crystal  symmetry  theory  remark  result
BaSr2PrRhO6  Cc, monoclinic  ML-DFT (r2SCAN)  -  electronic part of the relative permittivity (εel) 4.73
BaLaYHfO6  P21, monoclinic  ML-DFT (r2SCAN)  without LO-TO splitting  maximum zone-center phonon frequency (no LO-TO splitting) 728 1/cm